Machine-learning estimates, not calculations

| Crystal | System | Method | Remark | Result |
|---|---|---|---|---|
| GaN | Ni at the Ga position neighboring Zr at the Ga position | ML-HSE06 hybrid DFT | shallow levels aren't counted | transition level above valence band (+1/0) 0.49 eV |
| 4H-SiC | P at the Si position neighboring a Si vacancy | ML-predicted HSE06 hybrid DFT | - | binding energy (positive if they attract) (P_Si(+1) + v_Si(-4) → P_Si–v_Si(-3)) 1.92 eV |